Estimates, from a fitted model

Table. ML-estimated Debye temperature [K].
Lu2CoGe8 [#123] = 300
Gd4Pt7Sb6 = 203
Sm(AuC)2 = 233
SrGeS2 = 265
Mg0.94Sc0.06Mn6Sn6 = 319
PdAs4Ru [#58] = 381
Co5Cr7 [Cmmm] = 499
IrCuS2 [#160] = 251
V2Ge0.6As0.4C = 549
MnBi3Cu = 115
Ti0.95Zr0.05B1.97 = 1175
In0.704Cu0.0502Ni0.794Au0.4518 = 248
AlSiMo = 591
KPtSe2 = 173
PtPd2In [#225] = 251
B0.27Hf0.73 = 298